AlV8ZnCu10 (Fmm2); ML-DFT-r2SCAN; Poisson ratio 0.316
Bi3GaTe6 (P21/c); ML-DFT-r2SCAN; Poisson ratio 0.309
Ti3Zn16Fe5Ni15Au (P-6m2); ML-DFT-r2SCAN; Poisson ratio 0.338
Sc2SnFe2 (Immm); ML-DFT-r2SCAN; Poisson ratio 0.312